Estimates for ideal, clean interfaces

[surrogate r2SCAN+rVV10] hexagonal Cd(10-10)/orthorhombic SrZrO3(010) interface (remark: this method failed a lab check: work of separation): work of separation = 0.8 J/m²
[surrogate r2SCAN+rVV10] rhombohedral B6P(0001)/scheelite-type CaZnF4(101) interface: work of separation = 2.54 J/m²
[surrogate r2SCAN+rVV10] P63/mmc AgCoO2(10-10) on I-42d AgAlS2(101): work of separation = 1.15 J/m²
[surrogate r2SCAN+rVV10] I4/mmm Na2HgO2(001) on P2/c ZnWO4(010): work of separation = 0.74 J/m²
[surrogate r2SCAN+rVV10] Pm-3m Sc3InN(110) on Pm-3m Cu3Au(110): work of separation = 2.93 J/m²
[surrogate r2SCAN+rVV10] tetragonal Sn(101)/tetragonal Bi2O2Se(101) interface (remark: this method failed a lab check: work of separation): work of separation = 0.62 J/m²
[surrogate r2SCAN+rVV10] β-PbF2(110)/orthorhombic CsS(101) interface: work of separation = 0.42 J/m²
[surrogate r2SCAN+rVV10] Pm-3m HfIr3(100) on P-3m1 Ti2O(0001): work of separation = 6.89 J/m²